Rough figures, taken from calculations and perturbed at random

crystal & case & theory & remark & result \\
\hline
wurtzite AlN & complex of Sc incorporated on the Al sublattice and a N-site vacancy (Sc_{Al}–V_{N}) & approximate HSE06 & - & (2+/+) charge transition level below the CBM 4.3 eV \\
m-ZrO2 & complex of Ca incorporated on the Zr sublattice and N incorporated on the O sublattice (Ca_{Zr}–N_{O}) & approximate HSE06 & Ca_Zr–N_O(+5) may not be converged & (5+/3+) charge transition level below the CBM 4.54 eV \\